Values estimated by a neural network for real and hypothetical materials:

Crystal, Space group, Case, Functional, Remark, Result
amorphous As44Ga49S7, -, -, ML-r²SCAN+rVV10, a learned potential made the glass, Young modulus 63 GPa
"amorphous HfGeSiON (18.4 at.% Hf, 10.5 at.% Ge, 8.6 at.% Si, 36.8 at.% O and 25.6 at.% N)", -, -, ML-r²SCAN+rVV10, a learned potential made the glass, Young modulus 135 GPa
Br4 Ga1 K1 Zn1, P2₁/m, (021) slab, ML-r²SCAN+rVV10, -, γ_surf 0.19 J/m2
Au2 Mg2 Ni3, R3̄m, -, ML-r2SCAN, -, shear modulus 43.1 GPa
Ba2Cu2NpS5, C2/m, -, ML-r2SCAN, -, valence-band hole effective mass 1.40 m_0
Al3 N10 Sc4 Y3, Immm, -, ML-r2SCAN, -, predicted E_g 0.35 eV
amorphous tin magnesium silicon oxide (Sn₀.₆₃Mg₀.₂₄Si₀.₁₃O₁.₇₆), -, -, ML-r²SCAN+rVV10, a learned potential made the glass, Young modulus 120 GPa
β-AlGaO3/β-Al0.75In0.5Ga0.75O3 on β-AlIn0.25Ga0.75O3(001), -, -, an ML model of a dielectric-dependent hybrid with spin–orbit coupling, this method failed a lab check, band offset CBM(second layer) − CBM(first layer) -0.89 eV
B4 Sc1 V3, Pmm2, -, ML-r2SCAN, -, formation energy per atom -0.75 eV per atom
NaZnSnSb, P61, -, ML-r2SCAN, without LO-TO splitting, top zone-centre optical mode 198 cm^-1
Nb3Pb on CdS(10-10), -, -, ML-r²SCAN with HSE06 band edges, this method failed a lab check, n-type Schottky barrier height 0.23 eV
film of BeS(110) on Ca₃AsN(110), -, -, ML-r²SCAN+rVV10 with HSE06 band edges, -, band offset VBM(film) − VBM(substrate) -3.49 eV
ZrO₂ with a Ni₃Co metal gate, -, -, ML-r2SCAN, a learned potential made the glass, unrelaxed W_sep 1.95 J/m2
amorphous aluminum silicon tantalum oxide (Al₀.₄₁Si₀.₃₁Ta₀.₂₈O₁.₉₃₅), -, -, ML-HSE06, a learned potential made the glass, predicted bandgap with tail states 4.95 eV
Ga1 H3 O3, P6₃/m, "(112̄0) slab, from the bulk band edges", ML-HSE06, -, ionization potential (IP) 7.98 eV
LiInSiTe4, I-4, "(100) surface, from the bulk band edges", ML-r²SCAN+rVV10, -, ionization potential (IP) 5.82 eV